Estimates, from a fitted model

# ML-estimated compression modulus [GPa]; ML-estimated T_m [K]; ML-estimated Debye temperature [K]; ML-estimated formation enthalpy [eV/atom]; ML-estimated polycrystalline Young's modulus [GPa]
CoFe$_{4}$Sb$_{12}$ 100, 1090, 308, -0.10, 153
RbGaH4 (Pnma) 10, 455, 195, -0.23, 14.5
ZnS3C 29, 757, 267, -0.33, 38.3
BaPdB3 90, 1769, 398, -0.37, 158
Co$_{2}$Y$_{2}$Br$_{4}$O$_{15}$ 53, 911, 316, -1.04, 68
Ba$_{0.85}$Sr$_{0.15}$In 25, 1020, 161, -0.50, 36.9
Cr$_{4}$Al$_{43}$Yb$_{6}$ 90, 1252, 419, -0.23, 135
SiF2 11, 378, 247, -2.71, 20.8
Co$_{3}$Au$_{11}$ 160, 1166, 184, 0.08, 106
SnHf$_{2}$N 180, 2245, 281, -1.15, 189
CaBaSi 33, 1450, 245, -0.50, 47.0
K1.03H0.97CaSe2O6 32, 903, 295, -1.70, 45.9
La3Al5O12 (Ia-3d) 170, 2152, 611, -3.63, 233
Ba$_{0.4}$Sr$_{0.6}$O 80, 2332, 353, -2.98, 121
YNbSe4 53, 1510, 229, -1.32, 60
Sm2Mg2I4O15 53, 1115, 289, -1.63, 73